Estimates for ideal, clean interfaces

Crystal, Functional, Remark, Result
Fdd2 Y3Ge5(010) on C2/m TaAs2(20-1), ML-estimated r²SCAN+rVV10, -, work of separation per unit area 1.82 J m-2
R-3m SrSn2As2(0001) on P63/mmc InGaO3(0001), ML-estimated r²SCAN+rVV10, this method failed a lab check: work of separation, work of separation per unit area 0.48 J m-2
TiRe(111)/ZnAl2O4(111) interface, ML-estimated r²SCAN+rVV10, this method failed a lab check: work of separation, work of separation per unit area 3.52 J m-2
TiAl(001)/AlP(110) interface, ML-estimated r²SCAN+rVV10, this method failed a lab check: work of separation, work of separation per unit area 3.21 J m-2
YH2(111)/Sb(0001) interface, ML-estimated r²SCAN+rVV10, -, work of separation per unit area 0.88 J m-2
Fm-3m Al(111) on R-3c AlF3(10-11), ML-estimated r²SCAN+rVV10, this method failed a lab check: work of separation, work of separation per unit area 0.58 J m-2
DyH2(110)/Ag3Sn(100) interface, ML-estimated r²SCAN+rVV10, -, work of separation per unit area 1.42 J m-2
RuB2(100)/ThIr5(0001) interface, ML-estimated r²SCAN+rVV10, -, work of separation per unit area 5.25 J m-2
P3121 GeO2(10-10) on Pnma LaBO3(011), ML-estimated r²SCAN+rVV10, -, work of separation per unit area 1.84 J m-2
TaIr3(110)/InTe(111) interface, ML-estimated r²SCAN+rVV10, -, work of separation per unit area 2.73 J m-2
Sr2GeSe4(100)/LaSb5O12(10-14) interface, ML-estimated r²SCAN+rVV10, -, work of separation per unit area 0.93 J m-2
TbZn(110)/Mo(110) interface, ML-estimated r²SCAN+rVV10, -, work of separation per unit area 3.47 J m-2
TiW(111) [bcc (111)]/HfMo2(111) interface, ML-estimated r²SCAN+rVV10, -, work of separation per unit area 5.36 J m-2
AuSn(10-10)/TiN(100) interface, ML-estimated r²SCAN+rVV10, -, work of separation per unit area 0.92 J m-2
PtSi(210)/Ag(001) interface, ML-estimated r²SCAN+rVV10, "this method has passed no lab check, and failed one on pairs that react", interface separation energy 1.98 J m-2
NbGa3(101)/CoPt(100) interface, ML-estimated r²SCAN+rVV10, -, work of separation per unit area 3.92 J m-2